Estimated by a model fitted to DFT

| Formula | Space group | System | Functional | Result |
|---|---|---|---|---|
| wurtzite ZnO | P63mc | nearest-neighbour pair of a single Hf atom replacing Zn and S on the O sublattice | ML-estimated HSE06 | binding energy (positive if they attract) (between neutral defects) -0.25 eV |
| 3C-SiC | - | Ge_Si-O_C complex | ML-predicted HSE06 | binding energy associated with Ge_Si(0) + O_C(0) → Ge_Si–O_C(0) 0.31 eV |